Estimates, from a fitted model

For each compound: ML-estimated work function [eV]; ML-estimated bulk modulus K [gigapascals]; ML-estimated fusion temperature [kelvins]
Ca3S2 = 2.70 49.1 1800
Ba2H3Ru2N4ClO [No. 15] = 4.06 51 990
NdSb3Te3Br6 = 5.17 22.0 720
Nb2GeH5CBr3 = 4.48 20.6 700
Tl2In2GeSe6 = 5.08 23.3 890
AsMnSe3 = 5.12 32.6 910
Li0.1K0.9 [Im-3m] = 2.33 3.75 360
Zn0.87Sn1.13N2 = 4.80 135 1600
MnK4P2S8 = 4.26 22.5 970
Ni2Ge = 4.84 178 1300
SnSb2Se6 = 5.29 30.9 860
TlBi0.2Sb0.8Te2 = 4.77 34.8 850
CuBi(AsSe3)2 = 5.30 33.3 770
Ba2SiBH6NF2 = 3.80 33.5 830
Pd2SiSe4 = 5.36 28.9 990
La0.75Ca0.25B6 = 2.63 170 2900